Nb$_{4}$Ni$_{4}$Ge$_{7}$ (I4/mmm) was studied in ML-r2SCAN (remark: without LO-TO splitting), where its highest zone-center phonon equals 310 cm-1.
Within ML-r²SCAN+rVV10, C8H9N3S (P21) is found to have an electron effective mass of 5.1 m_e.
The Ag vacancy in Mg$_{3}$Ti$_{2}$Ag$_{4}$Hg$_{2}$S$_{11}$ (I$\bar{4}$) (growth conditions giving the lowest defect formation energy) was studied in ML-r²SCAN with HSE06 band edges (remark: further charges may be stable), where its formation energy with Fermi level in mid gap equals 0.45 eV.
Within ML-r²SCAN+rVV10, a Fm$\bar{3}$m LiF (100)/Pbcm CaNb$_{2}$O$_{4}$ (100) junction (remark: this method failed a lab check) is found to have a work of separation of 0.53 J/m².
Within ML-r²SCAN+U, the La$_{3}$MoO$_{6}$(110) surface (P2/m) is found to have an ionization potential of 2.94 eV.
The neutral Te vacancy in Mn$_{2}$Pd$_{9}$Te (P4/mmm) (Te-rich conditions) was studied in ML-r2SCAN, where its formation energy equals 2.13 eV.
Within ML-r²SCAN+U, KNi(SO$_{4}$)F (Pna2$_{1}$) is found to have a hole mass of 9.3 m_e.
The neutral Ir vacancy in Cr$_{3}$Ir$_{7}$ (Amm2) (Ir-rich conditions) was studied in ML-r2SCAN, where its formation energy equals 2.22 eV.
Within ML-RPBE, the (111) surface of Fe2NiPt (P4/mmm) is found to have an adsorption energy of N by RPBE of 0.05 eV.
Within ML-r²SCAN+rVV10, a Pm$\bar{3}$m BaNbO$_{3}$ (100)/Pnma Na$_{2}$S$_{5}$ (011) junction (remark: this method failed a lab check) is found to have a work of separation of 1.70 J/m².
Within ML-r²SCAN+rVV10, melt-quenched amorphous Ga–Sb–Te–Se (22 at.% Ga, 15 at.% Sb, 19 at.% Te and 44 at.% Se) (remark: a learned potential made the glass) is found to have a Young's modulus of 24.8 GPa.
the SrBiCdFeO$_{6}$(001) surface (P2$_{1}$) (from the bulk band edges) was studied in ML-r²SCAN+U, where its ionization potential equals 5.42 eV.